## Ti2TaNbO8 in P1, No. 1
ML-r2SCAN+U results
electron effective mass: 3.0 m_e

## K3ThTlCl8 in Imm2
ML-r2SCAN+rVV10 results
electron effective mass: 5.6 m_e

## Bi2ZnB2O7 in Pba2, No. 32
ML-r²SCAN results
electron effective mass: 0.63 m_e

## ZrV2Se4 in Cm
ML-r2SCAN+rVV10 results
electron effective mass: 1.08 m_e

## C12H20N14Ni in P-1
ML-r²SCAN results
electron effective mass: 11.1 m_e

## Gd2MgCoO6 in R-3, No. 148
ML-r2SCAN+U results
electron effective mass: 5.6 m_e

## spinel HgAl2S4
ML-r2SCAN+rVV10 results
electron effective mass: 0.220 m_e

## VZn2SiIO8 in P1, No. 1
ML-r²SCAN results
electron effective mass: 4.6 m_e

## K2MnF6 in C2/m, No. 12
ML-r2SCAN+U results
electron effective mass: 7.2 m_e

## Sr6Ge2O in P2_1/c, No. 14
ML-r²SCAN results
electron effective mass: 0.29 m_e

## Lu6Mn2NiS12 in P1
ML-r²SCAN results
electron effective mass: 3.4 m_e

## Mo4O11F in Pc
ML-r2SCAN+U results
electron effective mass: 1.10 m_e

## Li2Lu2TiS6 in C2/m
ML-r²SCAN results
electron effective mass: 1.35 m_e

## YMgInGeS7 in C2, No. 5
ML-r2SCAN+rVV10 results
electron effective mass: 0.92 m_e

## LiCdBr2Cl in P2_1/m, No. 11
ML-r2SCAN+rVV10 results
electron effective mass: 0.42 m_e

## K2SrSi2O6 in C2/m
ML-r²SCAN results
electron effective mass: 0.50 m_e

## AlTaMoO6 in P2_1/c, No. 14
ML-r2SCAN+rVV10 results
electron effective mass: 3.2 m_e

## C18H4Cl4N4S4 in P-1
ML-r2SCAN+rVV10 results
electron effective mass: 3.9 m_e

## C10H7N5O2 in Cc, No. 9
ML-r2SCAN+rVV10 results
electron effective mass: 7.2 m_e

## KInThCl6 in P-6, No. 174
ML-r2SCAN+rVV10 results
electron effective mass: 14.6 m_e

## Ba3PbO4 in C2/m
ML-r2SCAN+rVV10 results
electron effective mass: 0.68 m_e

## RbCdIrCl6 in P312, No. 149
ML-r2SCAN+rVV10 results
electron effective mass: 6.1 m_e

## LaVO4 in I4_1/amd, No. 141
ML-r2SCAN+rVV10 results
electron effective mass: 1.20 m_e

## HgGa2S2 in R-3m, No. 166
ML-r2SCAN+rVV10 results
electron effective mass: 0.30 m_e

## TbAl3(BO3)4 in C2, No. 5
ML-r²SCAN results
electron effective mass: 2.76 m_e

## SrGe2O5 in Cmce, No. 64
ML-HSE06 with spin-orbit coupling where it matters, over all directions results
electron effective mass: 0.33 m_e

## La8O10F3 in P2/m
ML-r2SCAN+rVV10 results
electron effective mass: 1.59 m_e

## Rb6CdI8 in R-3, No. 148
ML-r2SCAN+rVV10 results
electron effective mass: 0.54 m_e

## Ag3TaSe4 in Pmn2_1, No. 31
ML-r2SCAN+rVV10 results
electron effective mass: 1.06 m_e

## KCeZnSe3 in Cmcm, No. 63
ML-r2SCAN+rVV10 results
electron effective mass: 15.1 m_e

## AlTiSe3 in Pm
ML-r2SCAN, without spin-orbit coupling, over all directions results
electron effective mass: 1.96 m_e

## Cs4VAg2AuS6 in Pm, No. 6
ML-r2SCAN+rVV10 results
electron effective mass: 4.8 m_e